Estimated by a model fitted to DFT

With ML-predicted HSE06, we obtain for Mn substituting for C paired with O at an interstitial site in 4H-silicon carbide (P6_3mc, No. 186) a binding energy of the complex (energy cost of separating the pair) for (Mn_{C}–O_{i})[0] from Mn_{C}[0] + O_{i}[0] of 1.25 eV.
With ML-r2SCAN, we obtain for vacancy-mediated Zn diffusion on the Ti sublattice in cubic titanium monocarbide (Fm-3m, No. 225) (rock-salt) a migration barrier of 4.85 eV.
With ML-HSE06, we obtain for Ga on N's site next to Ge on B's site in BN (F-43m) (remark: shallow levels aren't counted) an ε(+2/+1) − Ev of 1.14 eV.
With ML-estimated HSE06, we obtain for Sc substituting for In paired with Fe at an interstitial site in CuAu-I ordered As2GaIn (an ordered alloy) a binding energy of the complex (energy cost of separating the pair) for (Sc_{In}–Fe_{i})[0] from Sc_{In}[0] + Fe_{i}[0] of 0.13 eV.
With ML-predicted HSE06, we obtain for F substituting for O paired with Sn substituting for Al in α-aluminum oxide a binding energy of the complex (energy cost of separating the pair) for neutral pair from neutral constituents of 3.73 eV.
With ML-predicted HSE06, we obtain for Ba substituting for Hf paired with Ba substituting for Hf in monoclinic HZO (Pc, No. 7) (an ordered alloy) a binding energy of the complex (energy cost of separating the pair) for (Ba_{Hf}–Ba_{Hf})[-4] from Ba_{Hf}[-2] + Ba_{Hf}[-2] of -0.04 eV.
Calculations on Mg substituting for B paired with Mg substituting for B in c-boron arsenide with ML-predicted HSE06 yield a binding energy of the complex (energy cost of separating the pair) for (Mg_{B}–Mg_{B})[-2] from Mg_{B}[-1] + Mg_{B}[-1] of -0.53 eV.
With ML-predicted HSE06, we obtain for Mo on In's site next to interstitial Cu in bixbyite In2O3 (Ia-3) a binding energy of the complex (energy cost of separating the pair) for (Mo_{In}–Cu_{i})[+5] from Mo_{In}[+3] + Cu_{i}[+2] of -1.93 eV.
Calculations on a native Zn interstitial paired with a native Zn interstitial in wurtzite zinc(II) oxide with ML-HSE06 yield a binding energy of the complex (energy cost of separating the pair) for (Zn_{i}–Zn_{i})[+4] from Zn_{i}[+2] + Zn_{i}[+2] of -1.61 eV.
Calculations on Al substituting for Hf paired with Co at an interstitial site in polar orthorhombic hafnia (Pca2_1, No. 29) with surrogate HSE06 (remark: shallow levels aren't counted) yield an ε(+2/+1) − Ev of 1.95 eV.
With ML-HSE06, we obtain for Bi migration by the interstitial mechanism in SiO2 (P3221) (α-quartz, charge -1) a migration barrier of 0.77 eV.
Calculations on La substituting for Al paired with S substituting for N in wurtzite aluminum nitride (P6_3mc, No. 186) with ML-predicted HSE06 (remark: shallow levels aren't counted) yield an ε(+2/+1) − Ev of 0.19 eV.
Calculations on Be substituting for Mo paired with Re substituting for Mo in 2H-molybdenum disulphide (P6_3/mmc, No. 194) with ML-estimated HSE06 yield a binding energy of the complex (energy cost of separating the pair) for (Be_{Mo}–Re_{Mo})[0] from Be_{Mo}[-1] + Re_{Mo}[+1] of 0.54 eV.
With estimated HSE06, we obtain for La on Ga's site next to Zn on Ga's site in zinc-blende GaP (F-43m) (remark: shallow levels aren't counted) an ε(0/-1) − Ev of 0.13 eV.
Calculations on interstitial C next to interstitial Ga in β-Ga2O3 (C2/m) with ML-HSE06 (remark: shallow levels aren't counted) yield an Ec − ε(+4/+3) of 2.43 eV.
With ML-estimated r2SCAN, we obtain for interstitial Mn diffusion in hexagonal gallium(III) nitride (P6_3mc, No. 186) (wurtzite, 1+ charge state) a migration barrier of 1.22 eV.
Calculations on a P antisite on the In site paired with Cl at an interstitial site in zinc-blende indium(III) phosphide (F-43m, No. 216) with ML-predicted HSE06 (remark: shallow levels aren't counted) yield an ε(+1/0) − Ev of 1.11 eV.
With estimated HSE06, we obtain for interstitial C next to interstitial C in tetragonal SrTiO3 (I4/mcm) a binding energy of the complex (energy cost of separating the pair) for (C_{i}–C_{i})[+6] from C_{i}[+2] + C_{i}[+4] of 0.48 eV.
With ML-HSE06, we obtain for Be substituting for Zn paired with Mo substituting for Zn in cubic zinc(II) selenide a binding energy of the complex (energy cost of separating the pair) for (Be_{Zn}–Mo_{Zn})[+2] from Be_{Zn}[0] + Mo_{Zn}[+2] of 0.09 eV.
With estimated HSE06, we obtain for C on O's site next to Si on Sn's site in rutile SnO2 (P42/mnm) (remark: shallow levels aren't counted) an ε(+6/+4) − Ev of 1.07 eV.
With ML-predicted r2SCAN, we obtain for interstitial Sc diffusion in cubic cadmium telluride (F-43m, No. 216) (zinc-blende, 3+ charge state) a migration barrier of 1.03 eV.
Calculations on Ca substituting for Ga paired with Na substituting for Ga in zinc-blende gallium antimonide with estimated HSE06 (remark: shallow levels aren't counted) yield an ε(0/-1) − Ev of 0.12 eV.
With ML-HSE06, we obtain for Zn substituting for Si paired with a vacant Si site in beta-silicon nitride (P6_3/m, No. 176) (remark: shallow levels aren't counted) an Ec − ε(-3/-4) of 3.21 eV.
With ML-predicted r2SCAN, we obtain for interstitial In diffusion in cubic silicon (Fd-3m, No. 227) (diamond-cubic, 1- charge state) a migration barrier of 1.01 eV.
With ML-predicted HSE06, we obtain for Cl substituting for O paired with vanadium at an interstitial site in m-zirconium dioxide a binding energy of the complex (energy cost of separating the pair) for (Cl_{O}–vanadium_{i})[+6] from Cl_{O}[+3] + vanadium_{i}[+3] of -1.17 eV.
With ML-estimated HSE06, we obtain for As on C's site next to interstitial K in C (Fd-3m) (remark: shallow levels aren't counted) an Ec − ε(+2/+1) of 1.78 eV.
With estimated HSE06, we obtain for La substituting for Ce paired with Sn substituting for Ce in ceria (cerium dioxide) (Fm-3m, No. 225) a binding energy of the complex (energy cost of separating the pair) for (La_{Ce}–Sn_{Ce})[0] from La_{Ce}[0] + Sn_{Ce}[0] of 0.49 eV.
With ML-estimated HSE06, we obtain for Li at an interstitial site paired with Ni at an interstitial site in wurtzite beryllia a binding energy of the complex (energy cost of separating the pair) for neutral pair from neutral constituents of 1.67 eV.
Calculations on Ga substituting for W paired with H at an interstitial site in 2H-tungsten disulphide with ML-HSE06 (remark: shallow levels aren't counted) yield an ε(0/-1) − Ev of 0.07 eV.
With ML-HSE06, we obtain for C on La's site next to Hf on La's site in hexagonal La2O3 (P-3m1) a binding energy of the complex (energy cost of separating the pair) for (C_{La}–Hf_{La})[-5] from C_{La}[-5] + Hf_{La}[0] of 1.02 eV.
Calculations on an As antisite on the Ga site paired with La substituting for Ga in ZB gallium(III) arsenide with ML-HSE06 (remark: shallow levels aren't counted) yield an ε(+2/+1) − Ev of 0.52 eV.
With surrogate HSE06, we obtain for Nb substituting for W paired with Ni at an interstitial site in 2H-tungsten diselenide (remark: shallow levels aren't counted) an ε(0/-1) − Ev of 1.23 eV.